Machine-learning estimates, not calculations

| formula | symmetry | system | method | migration barrier [eV] |
|---|---|---|---|---|
| CSi | P63mc, #186 | diffusion of carbon-site nickel via carbon vacancies, 4H, charge state +2 | ML-predicted DFT-r2SCAN | 4.74 |